Machine-learning estimates, not calculations

Calculations on a film of NdSe (100) on Ti2O3 (01-12) with ML-r2SCAN+rVV10 yield a work of separation W_sep of 1.3 J m-2. Calculations on a film of V (100) on Nb4N5 (100) with ML-r2SCAN+rVV10 yield a work of separation W_sep of 4.8 J m-2. Calculations on a film of Mo2N (100) on ThIr5 (10-10) with ML-r2SCAN+rVV10 yield a work of separation W_sep of 4.1 J m-2. With ML-r2SCAN+rVV10, we obtain for a film of YZn (100) on SiO2 (001) (I-42d) (remark: this method failed a lab check: work of separation) a work of separation W_sep of 3.3 J m-2. With ML-r2SCAN+rVV10, we obtain for a film of GaAs (110) on ferroelectric orthorhombic HfO2 (110) a work of separation W_sep of 0.8 J m-2. Calculations on a film of hexagonal La (0001) on MgGeO3 (110) with ML-r2SCAN+rVV10 (remark: this method failed a lab check: work of separation) yield a work of separation W_sep of 1.1 J m-2. Calculations on a film of PdCoO2 (01-12) on CaAl4O7 (100) with ML-r2SCAN+rVV10 (remark: this method failed a lab check: work of separation) yield a work of separation W_sep of 0.8 J m-2. Calculations on Pnma PtSi(101) on Pm-3m HoRh(110) with ML-r2SCAN+rVV10 yield a work of separation W_sep of 3.1 J m-2.